Estimated by a model fitted to DFT

| Formula | Functional | Remark | Work of separation [J/m²] |
|---|---|---|---|
| trigonal Ti3O(0001) on top of tetragonal CuAu(101) | ML-r2SCAN+rVV10 | - | 4.08 |
| cubic Co(100) on top of cubic Nb3Al2C(100) | ML-r2SCAN+rVV10 | - | 4.23 |
| Fm-3m PtSn2(111) on P42/mnm MgF2(100) | ML-r2SCAN+rVV10 | this method failed a lab check: work of separation | 0.26 |
| P2/c ScTaO4(110) on I-43d Sc4C3(110) | ML-r2SCAN+rVV10 | - | 2.44 |